Estimated by a model fitted to DFT

Sc(0001) on WO2(100) (tugarinovite structure) by ML-predicted r²SCAN+rVV10 (remark: this method has passed no lab check, and failed one on pairs that react) => separation work 3.3 J m-2
film of cubic FeNi3(110) on tetragonal Nb5Ge3(110) by ML-predicted r²SCAN+rVV10 => ideal work of separation (W_sep) 4.9 J m-2
film of trigonal Ti2O(0001) on trigonal La2O2S(01-11) by ML-predicted r²SCAN+rVV10 (remark: this method failed a lab check: work of separation) => ideal work of separation (W_sep) 1.9 J m-2
film of β′-NbRu(111) on orthorhombic CsCuO(110) by ML-predicted r²SCAN+rVV10 (remark: this method failed a lab check: work of separation) => ideal work of separation (W_sep) 0.6 J m-2
film of cubic ZrB12(100) on tetragonal TlAlF4(001) by ML-predicted r²SCAN+rVV10 (remark: this method failed a lab check: work of separation) => ideal work of separation (W_sep) 0.5 J m-2
film of tetragonal V8N(110) on cubic PbS(100) by ML-predicted r²SCAN+rVV10 (remark: this method failed a lab check: work of separation) => ideal work of separation (W_sep) 3.1 J m-2
film of tetragonal Sn(100) on hexagonal Zr(0001) by ML-predicted r²SCAN+rVV10 => ideal work of separation (W_sep) 3.2 J m-2
film of tetragonal MoO2(100) on cubic TiRu(110) by ML-predicted r²SCAN+rVV10 => ideal work of separation (W_sep) 3.1 J m-2
film of hexagonal NbB2(11-20) on fcc Cu(110) by ML-predicted r²SCAN+rVV10 => ideal work of separation (W_sep) 3.4 J m-2
film of cubic MgPd(110) on orthorhombic Sr2Ta2O7(010) by ML-predicted r²SCAN+rVV10 (remark: this method failed a lab check: work of separation) => ideal work of separation (W_sep) 0.9 J m-2
film of monoclinic Ni3Sn4(001) on trigonal SrZn2P2(0001) by ML-predicted r²SCAN+rVV10 (remark: this method failed a lab check: work of separation) => ideal work of separation (W_sep) 1.1 J m-2
interface between Mg(0001) and Ni2Si(210) (Co2Si structure) by ML-predicted r²SCAN+rVV10 (remark: this method has passed no lab check, and failed one on pairs that react) => separation work 2.4 J m-2
film of paraelectric BaAl2O4(0001) on monoclinic La2Si2O7(001) by ML-predicted r²SCAN+rVV10 => ideal work of separation (W_sep) 2.1 J m-2
film of body-centered tetragonal In(110) on D8m V5Si3(100) by ML-predicted r²SCAN+rVV10 => ideal work of separation (W_sep) 3 J m-2
film of rhombohedral NaInS2(10-11) on trigonal CaCd2As2(0001) by ML-predicted r²SCAN+rVV10 => ideal work of separation (W_sep) 0.5 J m-2
film of rhombohedral CuAlO2(01-12) on cubic SrZrO3(110) by ML-predicted r²SCAN+rVV10 => ideal work of separation (W_sep) 1.6 J m-2